## interface between crystalline W3TaC4 and Al2O3
ML-r2SCAN meta-GGA results
remark: a learned potential made the glass; this method failed a lab check
effective work function: 4.0 eV

## interface between crystalline Ti3ScC4 and ZrO2
ML-r2SCAN meta-GGA results
remark: a learned potential made the glass; this method failed a lab check
effective work function: 3.6 eV

## AuTi on amorphous Al2O3 with 4.5 O/nm² between them
ML-r2SCAN meta-GGA results
remark: a learned potential made the glass; this method failed a lab check
effective work function: 4.3 eV

## BeNb on amorphous ZrO2 with 7 O/nm² between them
ML-r2SCAN meta-GGA results
remark: a learned potential made the glass; this method failed a lab check
effective work function: 3.9 eV